Q: What does ML-r²SCAN+rVV10 give for Mg2BeIn3H15 (Pmmm, orthorhombic)?
A: The mean atomic volume is 11.6 A^3/atom.

Task: estimate the ML-r²SCAN+rVV10 result for Ba2TlNpS6 (C2/c, monoclinic).
Answer: mean atomic volume 27.7 A^3/atom

Q: What does ML-HSE06 hybrid DFT give for Mg4SF6 (P212121)?
A: The mean atomic volume is 12.4 A^3/atom.

Task: estimate the ML-r²SCAN+U result for Rb2Na2PuO4 (C2/m, monoclinic).
Answer: mean atomic volume 18.4 A^3/atom

Q: What does ML-r2SCAN meta-GGA give for Y2LuSn6 (C2/m)?
A: The mean atomic volume is 26.3 A^3/atom.

Q: What does ML-r2SCAN meta-GGA give for Cd2MnSnO6 (R3)?
A: The mean atomic volume is 11.7 A^3/atom.

Q: What does ML-HSE06 hybrid DFT give for Fr3Li3Al2Fe4O12 (P21, monoclinic)?
A: The mean atomic volume is 15.6 A^3/atom.

Q: What does ML-r2SCAN meta-GGA give for NiPtSb4 (P2/m, monoclinic)?
A: The mean atomic volume is 22.4 A^3/atom.